Sb(0001)/C49-structured TiSi2(111) interface by ML-r²SCAN+rVV10 (remark: this method failed a lab check) → work of separation (WoS) 0.66 J m⁻²
Ga(010)/N-ended Ta2N(11−21) interface by ML-r²SCAN+rVV10 (remark: this method failed a lab check) → work of separation (WoS) 1.77 J m⁻²
Fe(110) on YF3(111) (β-YF3 structure) by ML-r²SCAN+rVV10 (remark: this method failed a lab check) → work of separation (WoS) 0.83 J m⁻²
Ga(010)/Nb-ended NbB2(0001) interface by ML-r²SCAN+rVV10 (remark: this method failed a lab check) → work of separation (WoS) 3.73 J m⁻²
Cu(111)/Sc2O3(110) interface by ML-r²SCAN+rVV10 (remark: this method failed a lab check) → work of separation (WoS) 1.05 J m⁻²
Pd(001) on Sc-ended ScB2(0001) (aluminium diboride structure) by ML-r²SCAN+rVV10 (remark: this method failed a lab check) → work of separation (WoS) 5.13 J m⁻²
Pd(111)/ε-TaN-structured TaN(10−11) interface by ML-r²SCAN+rVV10 (remark: this method failed a lab check) → work of separation (WoS) 3.66 J m⁻²
Os(0001)/LaScO3(100) interface by ML-r²SCAN+rVV10 (remark: this method failed a lab check) → work of separation (WoS) 1.70 J m⁻²